Surrogate-model predictions

formula  method  remark  work of separation [J/m²]
tetragonal Sn(100)/rhombohedral CuInO2(01-12) interface  ML-r2SCAN+rVV10  this method failed a lab check: work of separation  1.02